{"compound": "Na2CuF4", "space_group": "P3", "method": "ML-r2SCAN+U and HSE06", "static ε_r": 6.24}
{"compound": "AuInGeS3", "space_group": "Cmcm", "method": "ML-r2SCAN and r2SCAN+rVV10", "static ε_r": 33.8}